In$_2$VTi$_2$ in Immm
functional: ML-r2SCAN
G-modulus: 47.5 GPa

TiNb$_6$InNi$_8$Sn$_6$ in P6$_3$mc
functional: ML-r2SCAN
G-modulus: 77 GPa

Li$_2$Pt$_3$Ge in R$\bar{3}$m
functional: ML-r2SCAN
G-modulus: 58 GPa

Mn$_6$RuRh in P4/mmm
functional: ML-r2SCAN
G-modulus: 77 GPa

Y$_5$Ag$_2$Pa in I4/mcm
functional: ML-r2SCAN
G-modulus: 18.1 GPa

Rh$_2$Ir$_2$Si in Immm
functional: ML-r2SCAN
G-modulus: 123 GPa

CaY$_3$Te$_4$ in Pm$\bar{3}$m
functional: ML-r2SCAN
G-modulus: 29.3 GPa

Ni$_7$Sn$_8$ in P4/n
functional: ML-r2SCAN
G-modulus: 52 GPa

Cs$_2$Ba$_3$O in Pmmn
functional: ML-r2SCAN
G-modulus: 3.70 GPa

MgCo2Ti9I6 in Pmm2
functional: ML-PBEsol
G-modulus: 17.0 GPa

HfCa2Zn in P4/mmm
functional: ML-r2SCAN
G-modulus: 25.1 GPa

Mg2RhGe2 in C2/m
functional: ML-r2SCAN
G-modulus: 32.2 GPa

PuTa$_9$Zn$_2$SbP in Amm2
functional: ML-r2SCAN
G-modulus: 82 GPa

Sr$_6$TaRuN$_2$O$_7$ in C2/m
functional: ML-r2SCAN
G-modulus: 67 GPa

KSnO(AsO$_4$) in I$\bar{4}$2m
functional: ML-r2SCAN
G-modulus: 42.6 GPa

Cs$_4$Mn$_4$SnF$_{14}$ in Cm
functional: ML-r2SCAN+U
G-modulus: 17.6 GPa